crystal  space group  case  method  remark  energy of defect formation with the Fermi level at the gap centre [eV]
ordered Ga0.75Al0.25N  Cm  Al-site Si (Si(Al)), under the most favorable growth conditions for the defect  ML-r2SCAN with HSE06 band edges  further charges may be stable  -0.38
Nb2ScZnN5  Cm  Zn-site Li (Li(Zn)), under the most favorable growth conditions for the defect  ML-r2SCAN with HSE06 band edges  further charges may be stable  1.08
PdSrCl3F3  I-4m2  Pd vacancy (V(Pd)), under the most favorable growth conditions for the defect  ML-r2SCAN with HSE06 band edges  further charges may be stable  4.64
K2UO4  I4/mmm  interstitial H, in the growth that favours it most  ML-r2SCAN with HSE06 band edges  further charges may be stable  0.39